Estimates, from a fitted model

For each compound: ML-estimated indentation hardness [gigapascals]; ML-estimated θ_D [kelvin]
Ru$_3$Ge$_7$: 6.6 384
Ag$_4$BaAs$_2$: 1.6 192
TiAgKS$_3$ [Cmcm]: 1.5 237
LuRh2Ge2: 5.5 297
AgNa0.04W1.96O6: 5.1 284
Ti0.54V0.46N: 18 769
Re$_2$O: 13 408
ZrAuGa: 5.2 321
Ti$_2$Al$_{0.17}$Sn$_{0.83}$C: 4.0 530
Mn$_{0.01}$Mo$_{0.99}$: 2.3 452
YTe$_2$: 2.0 224
CrRuFeGe: 6.8 413
Ta$_7$Te$_6$: 2.7 193
Cr$_2$TiC: 11 641
HgInN$_4$O$_7$F$_3$: 1.3 188
PtPdCoFe [Fm-3m]: 2.1 308
EuPrTlS3: 1.7 212
Co$_5$Er$_3$O$_{12}$: 14 499
Ca21As25: 3.3 306
CoPt$_{2.7}$Sr$_{0.3}$: 4.2 265
MoSmAs$_3$: 4.7 308
Ag$_3$Ge: 3.0 223
TiMnCrCoNi [Fm-3m]: 4.1 416
Ga2CrAs4: 5.6 276
PtSi$_2$: 10 361
AsPd [P6$_3$/mmc]: 3.2 237
CuYSrS$_3$: 2.9 304
Ti$_3$ZrHf$_3$S$_2$O$_{20}$: 7.0 432
Ba$_2$Zr [Fd-3m]: 0.8 122
Ca5LiSb3: 2.9 269
FeTmSi: 7.7 329
Ti$_{0.87}$H$_{0.13}$C: 28 938